ML estimates for materials that may not exist (not calculations).

When the Cr (100)–monolayer PtSe2 interface is calculated with ML-r²SCAN+rVV10, the unrelaxed work of separation is 4.15 J/m². We ran ML-DFT-HSE06 on AlFeCdCaO5 (P2_12_12_1, #19) and found that its electronic permittivity is 3.98.